Output of a DFT surrogate for known or invented materials (not first-principles results)

Calculations on Mg migration by the interstitial mechanism in InMg2 (P63/mmc) (path: the easiest) with ML-r²SCAN on a learned potential's paths yield an E<sub>mig</sub> of 0.07 eV. Calculations on Au2 Fe1 O6 Sc1 (R3) with ML-r²SCAN+U and HSE06 yield an ε<sub>∞</sub> of 6.47. Calculations on the In<sub>0.3125</sub>Ga<sub>0.6875</sub>As–Zn<sub>0.6875</sub>Mg<sub>0.3125</sub>Se heterointerface on a (001) AlP substrate with ML-HSE06 + SOC (remark: this method failed a lab check) yield a conduction band offset of Zn<sub>0.6875</sub>Mg<sub>0.3125</sub>Se with respect to In<sub>0.3125</sub>Ga<sub>0.6875</sub>As of 0.31 eV. Calculations on amorphous Ge31Te4Se65 with ML-r²SCAN+rVV10 (remark: a learned potential made the glass) yield a mass per unit volume of 4.20 g cm⁻³. Calculations on a neutral Np-site vacancy in N4 Np1 Pu1 Sr2 (P2/m) (μ_Np at the Np-rich limit) with ML-DFT (r2SCAN) yield a formation energy of 6.38 eV. With ML-DFT (r2SCAN), we obtain for CaMgSc2In2Rh2 (Pm) a modulus of rigidity (G) of 27.3 GPa. Calculations on Cr1 Li3 Ni4 O8 (C2/m) with ML-DFT (r2SCAN) yield a predicted band gap of 0.00 eV. Calculations on a Cu<sub>3</sub>Al(001) (Pmmn)/NaCl(100) (Fm-3m) Schottky contact with ML-r²SCAN+rVV10 with HSE06 band edges (remark: this method failed a lab check) yield a Schottky barrier height for electrons of 2.85 eV. Calculations on amorphous Ge6Se79Si15 with ML-r²SCAN+rVV10 (remark: a learned potential made the glass) yield a formation energy per atom (E<sub>form</sub>) of -0.17 eV/atom. With ML-DFT (r2SCAN), we obtain for B1 Cu2 In1 Te4 (I-4) (temperature: 300 K) a k<sub>L</sub> (no isotope scattering) of 5.8 W/mK. With ML-DFT (r2SCAN), we obtain for In3 O12 Sb5 (I-43m) an ε<sub>∞</sub> of 5.01. Calculations on the Cd<sub>0.125</sub>Mg<sub>0.875</sub>S–ZnSe heterointerface on a (001) Si<sub>0.375</sub>Ge<sub>0.625</sub> substrate with ML-HSE06 + SOC (remark: this method failed a lab check) yield a conduction band offset of ZnSe with respect to Cd<sub>0.125</sub>Mg<sub>0.875</sub>S of -0.29 eV. Calculations on the In<sub>0.1875</sub>Ga<sub>0.8125</sub>As<sub>0.3125</sub>Sb<sub>0.6875</sub>–AlAs heterointerface on a (001) InP substrate with ML-HSE06 + SOC (remark: this method failed a lab check) yield a conduction band offset of AlAs with respect to In<sub>0.1875</sub>Ga<sub>0.8125</sub>As<sub>0.3125</sub>Sb<sub>0.6875</sub> of 0.07 eV. Calculations on As incorporated on the Se sublattice in Hf1 Se3 (P2<sub>1</sub>/m) with ML-r²SCAN+rVV10 with HSE06 band edges (remark: further charges may be stable) yield a (0/-1) charge transition level above the VBM of 0.49 eV. Calculations on Ga1 In2 Sc1 (Fm-3m) with ML-DFT (r2SCAN) yield an intrinsic resistivity at 300 K of 18.2 μΩ·cm. With ML-DFT (r2SCAN), we obtain for Ca3 In2 N4 (P222<sub>1</sub>) an ε<sub>∞</sub> of 6.60. With ML-RPBE, we obtain for the Ge1 Sb4 Se7(10-13) surface (P-3m1) a H adsorption energy (RPBE) of 0.60 eV. With ML-DFT (r2SCAN), we obtain for Ga8 O8 Pt1 (Fm-3m) an E<sub>form</sub> of -1.71 eV/atom. Calculations on amorphous Hf67La33 oxynitride with 15% N with ML-r²SCAN+rVV10 (remark: a learned potential made the glass) yield a mass per unit volume of 8.37 g cm⁻³. With ML-r²SCAN+rVV10, we obtain for the Ca1 Cl4 K2(110) surface (I4/mmm) a surface energy per unit area of 0.26 J/m2. With ML-DFT (r2SCAN), we obtain for Co1 P2 (P2<sub>1</sub>/c) a bulk modulus B<sub>0</sub> of 174 GPa. With ML-DFT (r2SCAN), we obtain for NiCoB2 (Pmmn) a predicted band gap of 0.00 eV. Calculations on a ZrAg/ZnSe(001) Schottky contact with ML-DFT (r2SCAN) yield an interface energy E<sub>int</sub> of -0.50 J/m2. Calculations on MoS<sub>2</sub>(0001) (R3m) with a Xe(110) (Fm-3m) overlayer with ML-r²SCAN+rVV10 with HSE06 band edges yield a valence band offset of Xe with respect to MoS<sub>2</sub> of -2.33 eV.